Properties predicted by machine learning for possibly hypothetical materials (not simulated directly)

When Hf₄CN₃ (space group R-3m) is calculated with ML-DFT (r2SCAN), the electron-phonon resistivity at 300 K is 15.8 μΩ-cm.

When C4H12N2CoO4 (space group P21/c) is calculated with ML-r2SCAN+rVV10 (remark: without LO-TO splitting), the highest optical phonon frequency at Γ is 3509 cm-1.